Estimated by a model fitted to DFT

monoclinic HfO2 (P21/c), Ba atom occupying a Hf site paired with Be in place of one Hf atom / ML-predicted HSE06 / pair binding energy for a Fermi level at mid-gap 0.29 eV
wurtzite AlN (P63mc), tin substituting for aluminum beside calcium on the aluminum site / surrogate HSE06 / association energy for Ca_Al(+1) + Sn_Al(+1) → Ca_Al–Sn_Al(+2) -0.2 eV